# Learned estimates of DFT results for real and hypothetical materials (not first-principles results)

Sr2GeO4 (space group P42/ncm, #138), neutral O vacancy (V_{O}), oxygen-rich environment by ML-r²SCAN -> E_form 4.76 eV
AlAs0.125Sb0.875/InAs0.75Sb0.25 on AlSb(110) by ML-HSE06 with spin–orbit coupling (remark: this method failed a lab check) -> valence band offset ΔE_v (positive if lower in InAs0.75Sb0.25) -0.10 eV
cubic HfB12(110) on top of monoclinic ZrS3(001) by ML-r2SCAN+rVV10 with HSE06 band edges (remark: this method failed a lab check) -> n-type SBH 0.21 eV
K3CeBi2S6 (space group C2/m) by ML-r2SCAN+rVV10 -> effective mass of a hole (m*_h) 48 m_e
K2MoO2Se2 (space group C2/c, #15) by ML-r2SCAN+rVV10 -> electron effective mass m* 1.60 m_e
(001)-oriented Tl3ErSe3 surface (space group P21/m, #11), from the bulk band edges by ML-HSE (remark: 4f levels left out) -> ionization potential (IP) 4.20 eV
BiSbO3 (space group I41md, #109) by ML-r²SCAN -> B_0 25.8 GPa
SiAs2S5 (space group P-421m) by ML-r2SCAN+rVV10 -> formation energy -0.33 eV atom⁻¹
Mg4In3PPt6O20 (space group P1, #1) by ML-r2SCAN and HSE06 -> ε_s 11.5
Rb2MgBr2Cl2 (space group P21/c, #14) by ML-HSE -> estimated E_g 5.57 eV
(10-12)-oriented KMo3N4 surface (space group P-3m1, #164) by an ML model of the study of adsorption in HSE06+D4 (starting from r2SCAN's structures) -> energy of adsorption of OH from the D4-corrected HSE06 hybrid functional -1.52 eV
MnTiW4Se12 (space group P-6, #174) by ML-r2SCAN+rVV10 -> formation energy -0.69 eV atom⁻¹
Sm4Hf3O12 (space group P-1), (111) surface by ML-r²SCAN -> E_surf 1.00 J m⁻²
AgGaS2 (space group I-42d), (102) surface, from the bulk band edges by ML-HSE -> ionization potential (IP) 6.56 eV
HgCd(ZrO3)2 (space group R-3, #148) by ML-HSE -> estimated E_g 3.43 eV
NbVNi2Si2 (space group Pm, #6) by ML-HSE -> estimated E_g 0.36 eV